Surrogate-model predictions

Formula, Space group, System, Functional, Remark, Result
monoclinic HfO2, P21/c, In dopant on a Hf site adjacent to a P dopant on an O site, surrogate HSE, -, binding energy Eb for In_Hf^1- + P_O^1- ⇌ (In_Hf-P_O)^2- (positive means attraction) 0.23 eV
diamond-cubic Ge, Fd-3m, "vacancy-mediated Pd diffusion on the Ge sublattice, doubly negative", surrogate r²SCAN, -, migration barrier 1.06 eV
HfSiO4, I41/amd, Fe dopant on a Si site adjacent to a Zr dopant on a Hf site, surrogate HSE, -, binding energy Eb for Fe_Si^2+ + Zr_Hf^0 ⇌ (Fe_Si-Zr_Hf)^2+ (positive means attraction) 0.04 eV
zinc-blende GaP, -, C dopant on a P site adjacent to an interstitial C atom, surrogate HSE, shallow levels aren't counted, acceptor ionization energy (1-/0) 1.15 eV
fluorite CeO2, -, Mn dopant on a Ce site adjacent to a Si dopant on a Ce site, ML-estimated HSE, -, binding energy Eb for Mn_Ce^3+ + Si_Ce^1+ ⇌ (Mn_Ce-Si_Ce)^4+ (positive means attraction) 0.33 eV
rock-salt TiC, Fm-3m, vacancy-mediated Ru diffusion on the Ti sublattice, surrogate r²SCAN, -, migration barrier 4.96 eV
4H-SiC, -, Pd dopant on a C site adjacent to a Sb dopant on a Si site, ML-predicted HSE, -, binding energy Eb for Pd_C^1+ + Sb_Si^1+ ⇌ (Pd_C-Sb_Si)^2+ (positive means attraction) -0.25 eV
ZrO2, P42/nmc, "Ta migration by the interstitial mechanism, tetragonal, charge +2", surrogate r²SCAN, -, migration barrier 2.09 eV